Predictions of a model fitted to DFT for materials that may not exist:

Within ML-r²SCAN+rVV10, the In3Te2Se2(10-1) surface (C2/m) is found to have a workfunction of 4.6 eV.
A neutral titanium-site vacancy (V(Ti)) in Hf2TiAg5B2 (hafnium titanium silver boride) (P4/mbm) (Ti-rich) was studied in ML-r²SCAN, where its ΔE_f equals 1.8 eV.
a largely disordered Zr3Pt/a-Al2O3 gate stack was studied in ML-r²SCAN (remark: a learned potential made the glass; this method failed a lab check), where its effective work function equals 3.7 eV.
the β-Al0.25Ga1.75O3–β-Al1.25In0.25Ga0.5O3 heterointerface, (001) orientation, at the in-plane lattice constant of β-Al1.25Ga0.75O3 was studied in an ML model of a dielectric-dependent hybrid + spin-orbit coupling (remark: this method failed a lab check), where its valence-band edge of β-Al0.25Ga1.75O3 above that of β-Al1.25In0.25Ga0.5O3 equals 0.2 eV.